{"compound": "Bi8 S2 Se6 Te7", "space_group": "Pmc21, #26", "method": "ML-r2SCAN", "r2SCAN gap without the coupling [eV]": 0.72}
{"compound": "Br3 Ce2 H2 I1", "space_group": "P3m1, #156", "method": "ML-r2SCAN", "r2SCAN gap without the coupling [eV]": 1.10}
{"compound": "LiBi2Cl7", "space_group": "P-1", "method": "ML-r2SCAN", "r2SCAN gap without the coupling [eV]": 3.71}
{"compound": "Ba6YIn3Te3Se9", "space_group": "Pm", "method": "ML-r2SCAN", "r2SCAN gap without the coupling [eV]": 1.92}
{"compound": "Bi5 Ca3 O12 Y1", "space_group": "Cmc21, #36", "method": "ML-r2SCAN", "r2SCAN gap without the coupling [eV]": 2.46}
{"compound": "Mg8 Nb2 O16 S7 Sr10", "space_group": "P21, #4", "method": "ML-r2SCAN", "r2SCAN gap without the coupling [eV]": 2.68}
{"compound": "H6 Mg1 Rb4", "space_group": "P-1, #2", "method": "ML-r2SCAN", "r2SCAN gap without the coupling [eV]": 3.60}
{"compound": "Al4Si4Te3Se", "space_group": "P4/n", "method": "ML-r2SCAN", "r2SCAN gap without the coupling [eV]": 1.17}
{"compound": "ZnNiPdO4", "space_group": "P4122", "method": "ML-r2SCAN", "r2SCAN gap without the coupling [eV]": 0.83}
{"compound": "Ca1 O4 Rb2 Th1", "space_group": "P2/m, #10", "method": "ML-r2SCAN", "r2SCAN gap without the coupling [eV]": 3.61}
{"compound": "Ba1 F4 K1 Tl1", "space_group": "I4mm, #107", "method": "ML-r2SCAN", "r2SCAN gap without the coupling [eV]": 4.43}
{"compound": "Cs2 K2 Se4 Th1", "space_group": "C2/m, #12", "method": "ML-r2SCAN", "r2SCAN gap without the coupling [eV]": 2.47}
{"compound": "MgZrF5", "space_group": "P21/c", "method": "ML-r2SCAN", "r2SCAN gap without the coupling [eV]": 1.17}
{"compound": "RbLa2CuTe3S", "space_group": "Cmcm", "method": "ML-r2SCAN", "r2SCAN gap without the coupling [eV]": 1.01}
{"compound": "Cs2 Ni2 Sc1 Te4", "space_group": "C222, #21", "method": "ML-r2SCAN", "r2SCAN gap without the coupling [eV]": 0.29}
{"compound": "Br1 Cl2 Sr1", "space_group": "P-1, #2", "method": "ML-r2SCAN", "r2SCAN gap without the coupling [eV]": 2.50}